Machine-learning estimates, not calculations

ML-estimated r²SCAN+rVV10 run on TiAl(101)/CdF2(110) (fluorite type) stack (remark: this method failed a lab check: a work of adhesion's change between two substrates) finished: work of separation = 2.13 J/m²
ML-estimated r²SCAN+rVV10 run on γ-Mg2GeO4(110) with an orthorhombic BiInO3(100) overlayer finished: work of separation = 2.83 J/m²
ML-estimated r²SCAN+rVV10 run on P63/mmc Ru(10-10) on P63/mmc ZrNi3(10-11) finished: work of separation = 5.13 J/m²
ML-estimated r²SCAN+rVV10 run on Ru(0001)/SrMoO4(112) (scheelite type) stack (remark: this method failed a lab check: a work of adhesion's change between two substrates) finished: work of separation = 1.02 J/m²
ML-estimated r²SCAN+rVV10 run on monoclinic ZrSe3(001) with a MgCu2-type HfMo2(110) overlayer (remark: this method failed a lab check: work of separation) finished: work of separation = 3.28 J/m²
ML-estimated r²SCAN+rVV10 run on I-42m Ag2BaGeS4(100) on P63/mmc YSF(0001) finished: work of separation = 0.58 J/m²
ML-estimated r²SCAN+rVV10 run on anti-ThCr2Si2-type Gd2BiO2(001) with a tetragonal Pd4Se(110) overlayer finished: work of separation = 3.34 J/m²
ML-estimated r²SCAN+rVV10 run on cubic Ca(110) with a cubic LaRu2(110) overlayer finished: work of separation = 2.33 J/m²
ML-estimated r²SCAN+rVV10 run on orthorhombic LaRhO3(110) with a cubic SrPd2(111) overlayer (remark: this method failed a lab check: work of separation) finished: work of separation = 2.72 J/m²
ML-estimated r²SCAN+rVV10 run on orthorhombic InGaN2(100) [wurtzite (11-20)] with an oP10-CrB4(100) overlayer (remark: this method failed a lab check: work of separation) finished: work of separation = 3.05 J/m²
ML-estimated r²SCAN+rVV10 run on Fm-3m BaSe(100) on I-42d CaGeN2(001) finished: work of separation = 0.77 J/m²
ML-estimated r²SCAN+rVV10 run on Pm-3m Sc3InN(111) on P21/m MoTe2(001) finished: work of separation = 1.37 J/m²
ML-estimated r²SCAN+rVV10 run on tetragonal SnO2(100) with an α-Co2Si(100) overlayer (remark: this method failed a lab check: work of separation) finished: work of separation = 2 J/m²
ML-estimated r²SCAN+rVV10 run on rhombohedral RhF3(01-12) with a cubic SrPd2(111) overlayer (remark: this method failed a lab check: work of separation) finished: work of separation = 2.66 J/m²
ML-estimated r²SCAN+rVV10 run on Pt(111)/SrMoO4(112) (scheelite type) stack (remark: this method failed a lab check: a work of adhesion's change between two substrates) finished: work of separation = 0.76 J/m²
ML-estimated r²SCAN+rVV10 run on cubic YSe(100) with a cubic CoAl(100) overlayer finished: work of separation = 2.89 J/m²
ML-estimated r²SCAN+rVV10 run on cubic NaCl(110) with an anti-K2NiF4-type Ca4Bi2O(001) overlayer finished: work of separation = 0.43 J/m²
ML-estimated r²SCAN+rVV10 run on orthorhombic Si2N2O(110) with a monoclinic ScTaO4(010) overlayer finished: work of separation = 2.65 J/m²
ML-estimated r²SCAN+rVV10 run on cubic TiC(100) with a tetragonal Pt2Si(101) overlayer finished: work of separation = 2.14 J/m²
ML-estimated r²SCAN+rVV10 run on CuZn(110)/IrO2(101) (rutile type) stack (remark: this method has passed no lab check, and failed one on pairs that react) finished: work of separation = 2.54 J/m²
ML-estimated r²SCAN+rVV10 run on Co(0001)/AlF3(10−10) (rhombohedral trifluoride type) stack (remark: this method failed a lab check: a work of adhesion's change between two substrates) finished: work of separation = 0.72 J/m²
ML-estimated r²SCAN+rVV10 run on rhombohedral LaAlO3(01-12) with an orthorhombic Y3TaO7(010) overlayer finished: work of separation = 1.98 J/m²
ML-estimated r²SCAN+rVV10 run on cubic GaSb(100) with a hexagonal Ti(10-10) overlayer (remark: this method failed a lab check: work of separation) finished: work of separation = 2.88 J/m²
ML-estimated r²SCAN+rVV10 run on orthorhombic YGe(111) with a rhombohedral Bi(01-12) overlayer finished: work of separation = 1.15 J/m²
ML-estimated r²SCAN+rVV10 run on CrB-type TaB(111) with a face-centered cubic Rh(100) overlayer finished: work of separation = 5.82 J/m²
ML-estimated r²SCAN+rVV10 run on monoclinic Ta2Te3(20-1) with a CsCl-type TbMg(100) overlayer finished: work of separation = 1.88 J/m²
ML-estimated r²SCAN+rVV10 run on tetragonal NbAs(101) with a cubic VN(100) overlayer finished: work of separation = 1.51 J/m²
ML-estimated r²SCAN+rVV10 run on cubic CoAl(111) with a tetragonal TaTe4(100) overlayer finished: work of separation = 2.27 J/m²
ML-estimated r²SCAN+rVV10 run on orthorhombic Hf3AlN(021) with a cubic LaNi2(111) overlayer finished: work of separation = 2.68 J/m²
ML-estimated r²SCAN+rVV10 run on C49 ZrSi2(001) with a face-centered cubic Th(111) overlayer finished: work of separation = 2.71 J/m²
ML-estimated r²SCAN+rVV10 run on mullite-type Bi2Al4O9(010) with an orthorhombic LaFeO3(100) overlayer finished: work of separation = 0.68 J/m²
ML-estimated r²SCAN+rVV10 run on rhombohedral Bi(0001) with a cubic HfB12(111) overlayer finished: work of separation = 0.94 J/m²